Rough figures, taken from calculations and perturbed at random.

What does approximate r2SCAN+rVV10 give for the work of separation of trigonal TiS₂(0001) covered by rhombohedral CuRhO₂(101̄4)? about 0.2 J/m².
Turning to F on O's site next to Zr on Sc's site in cubic Sc2O3 (Ia-3), the approximate r2SCAN binding energy (positive if they attract) (F_O(0) + Zr_Sc(-1) → F_O–Zr_Sc(-1)) amounts to about -0.21 eV.
Using approximate r2SCAN (VASP, relaxed, spin orbit: False), we find that the segregation energy from the bulk for indium replacing silicon at site 1 (surrounded by 1 Ge and 3 Si) in atomic layer 4 of sample 3 of an amorphous Ti₀.₅₀(Si,Ge)0.50 contact on Si₀.₅Ge₀.₅ is about -0.01 eV.
For a system consisting of zirconium incorporated on the gallium sublattice next to carbon incorporated on the oxygen sublattice (Zr_Ga–C_O) in monoclinic Ga₂O₃, the approximate r2SCAN metastable transition level above valence band (+1/0) is 2.3 eV.
The binding energy (positive if they attract) (between neutral defects) that approximate HSE06 assigns to silicon incorporated on the arsenic sublattice next to indium incorporated on the gallium sublattice (Si_As–In_Ga) in zinc-blende GaAs (F4̄3m) (remark: In_Ga–Si_As(0) may not be converged) is about -0.2 eV.
Note on nitrogen interstitial migration in tetragonal GeO₂ (P4₂/mnm, rutile, +1 charge state): migration barrier (in all three dimensions) with approximate HSE06 is about 1.6 eV.
Applied to fluorine incorporated on the oxygen sublattice (F_O) in sinoite (Si₂N₂O), approximate HSE06 gives the transition level below conduction band (+1/-1) as 3.1 eV.
This section concerns crystalline Pt₃Ni in contact with a-HfO₂, with 2 interfacial O atoms per nm² (remark: a learned potential made the glass), whose unrelaxed work of separation in approximate r2SCAN is 1.85 J/m².
As for C on O's site next to Si on Hf's site in HfZrO4 (Pc, an ordered alloy) (remark: some electrons of Si_Hf(-2) may be the host's own), the binding energy (positive if they attract) (Fermi level at the conduction band's bottom) with approximate HSE06 comes out at -0.47 eV.
In the case of N in place of Ge or Si at the interface of Si0.75Ge0.25 on Si(110) (1.19×10¹⁴ per cm²) (remark: another sort of site lies lower; the alloy is an ordered stand-in), the energy relative to the main interface site (in place of Si, in the fifth atomic layer of Si) from approximate r2SCAN is about 0.39 eV.
Approximate r2SCAN | substitutional S on Ge or Si sites at the Si₀.₅Ge₀.₅/Ge(001) interface (1.55×10¹⁴ cm⁻²) (remark: the alloy is an ordered stand-in) | partition energy (inside Si0.5Ge0.5 less inside Ge) | -0.3 eV
For Be on In's site next to N on P's site in zinc-blende InP (F-43m), we find the approximate HSE06 transition level below conduction band (+2/-1) to be about 0.85 eV.
For substitutional Pb on Ge or Si sites at the Si₀.₇₅Ge₀.₂₅/Si(001) interface (1.69×10¹⁴ cm⁻²) (remark: the alloy is an ordered stand-in), the energy relative to the main interface site (in place of Si, in the interior of Si) at the approximate HSE06 level of theory is 0.00 eV.
For In0.25Al0.75N/In0.0625Al0.375Ga0.5625N on GaN(0001), approximate HSE06 with spin–orbit coupling gives the electron barrier from the first layer into the second as 0.0 eV.
Estimated unrelaxed work of separation for monolayer SnSe2 on Ti(0001) (remark: the sheet didn't stay whole) (approximate r2SCAN+rVV10): 7.10 J/m².
With the approximate HSE06 functional, the migration barrier (in all three dimensions) for potassium interstitial migration in cubic ZnSe (F4̄3m, zinc-blende, +1 charge state) works out to about 0.60 eV.
Estimated valence offset (film less substrate) for Pnma BaCu2S2(100) on P21 AsS2(100) (approximate r2SCAN+rVV10 with HSE06 band edges): -0.08 eV.
Note that the approximate PBE0 transition level above valence band (+1/0) for tin incorporated on the silicon sublattice next to fluorine incorporated on the oxygen sublattice (Sn_Si–F_O) in alpha-quartz SiO₂ is about 4.39 eV.
